Estimates, from a fitted model

For each compound: ML-estimated band gap [eV]; ML-estimated thermal conductivity [W/(cm K)]
Mo3Sr2O8, 0.93 0.050
FeAsO3, 2.22 0.0383
CuGa0.23Cr0.77O2, 2.98 0.0370
Ti0.3Sn0.7O2, 3.51 0.195
GdAg3As2Se8, 1.25 0.00433
Ca0.1Ba1.9SrP2O8, 7.16 0.0190
BaPt0.6Rh0.4F6 (R-3m), 2.43 0.0112
Ag9P9Se19Sr, 1.95 0.0063